Surrogate-model predictions

MgTe₂O₅ (010) grown on RbErS₂ (0001) by ML-predicted r²SCAN+rVV10 => interface separation energy 0.37 J/m^2
hexagonal NbN (10-11) grown on hexagonal Co (10-11) by ML-predicted r²SCAN+rVV10 => interface separation energy 4.01 J/m^2
Mg(0001) on LaInO3(100) (orthorhombic perovskite structure) by ML-predicted r²SCAN+rVV10 (remark: this method failed a lab check: a work of adhesion's change between two substrates) => work of interfacial separation per unit area 1.85 J/m^2
I4/mmm TiAl3(101) on P4/nmm CuMnAs(100) by ML-predicted r²SCAN+rVV10 => interface separation energy 2.79 J/m^2